# A fitted model's guesses for known or invented materials (not first-principles results)

| Crystal | Symmetry | Functional | Static refractive index n(0) |
|---|---|---|---|
| O8 Te1 Ti3 | No. 166 | ML-r2SCAN+rVV10 shifted to the HSE06 gap | 2.39 |